We used a machine-learned model to estimate what the named method would give for every value below; these are not calculations or measurements. Some random noise has been added.

The short answer is that the ML-predicted HSE E_bind (> 0 is attractive) for neutral pair from neutral constituents for the complex formed by interstitial W and Al on a lattice site in diamond-cubic germanium (Fd3̄m) is 1.3 eV.
Property: stepwise interstitial binding energy; system: the complex formed when interstitial Cu joins a cluster of four In substituted next to a vacancy in α-germanium (remark: all defects neutral); ML-predicted HSE value: about 1.54 eV.
With the ML-predicted HSE functional, the Eb for neutral defects (energy cost of separating the pair) for a defect pair of the Co interstitial and the B interstitial in diamond cubic Si (Fd-3m) works out to 2.4 eV.
In this work, the binding energy of the complex for neutral pair from neutral constituents (positive if bound) for Cu on Ge's site next to interstitial W in diamond-cubic Ge (Fd-3m) at the ML-predicted HSE level is 1.7 eV.
The ML-predicted HSE functional places the binding energy (positive if they attract) (between neutral defects) for the P-F pair (P_Ge–F_i) in zincblende SiGe (F-43m, ordered alloy) at 1.8 eV.
Q: What is the ML-predicted HSE E$_{bind}$ (> 0 is attractive) for neutral pair from neutral constituents for a defect pair of a substitutional gallium impurity at the germanium site and a substitutional oxygen impurity at the silicon site in zincblende SiGe (ordered alloy phase)? A: 1.45 eV.
Modelling Cu on Ge's site next to interstitial B in zinc-blende SiGe (F-43m, an ordered alloy) with ML-predicted HSE, one finds that the binding energy (positive if they attract) (between neutral defects) is about 3.51 eV.
For reference, the ML-predicted HSE cumulative binding energy for the vacancy-centred Sn2Mg2V cluster in diamond cubic Si (Fd-3m) (remark: all defects neutral) is 5.48 eV.
[ML-predicted HSE] The interstitial trapping energy (energy before capture minus energy after, neutral charge states throughout) for the vacancy-dopant cluster Zn3V in diamond cubic Si (Fd-3m) after capturing S at an interstitial site is 5.7 eV.
Using ML-predicted HSE, we find that the E$_{bind}$ for neutral pair from neutral constituents (energy cost of separating the pair) for interstitial B next to interstitial Ni in zinc-blende SiGe (F-43m, an ordered alloy) is 1.5 eV.
According to ML-predicted HSE, the binding energy (positive if they attract) (between neutral defects) for a vacancy of Si next to Ca on Si's site in zinc-blende SiGe (F-43m, an ordered alloy) equals 2.56 eV.
ML-predicted HSE predicts the trap binding energy (last interstitial only, all species neutral, positive if trapped) for α-Ge containing interstitial H attached to the Te4V cluster to be 1.0 eV.
According to ML-predicted HSE, the binding energy Eb for neutral pair from neutral constituents (> 0 is attractive) for the As_Si–Sᵢ pair in elemental silicon (Si) equals 0.2 eV.
With exchange and correlation described by ML-predicted HSE, the binding energy (positive if they attract) (between neutral defects) for the Ca_Ge–Hf_Si center in zinc-blende SiGe (compositionally ordered alloy) is 2.27 eV.
Property: binding energy (positive if they attract) (between neutral defects); system: Si on Ge's site next to interstitial W in diamond-cubic Ge (Fd-3m); ML-predicted HSE value: 0.5 eV.
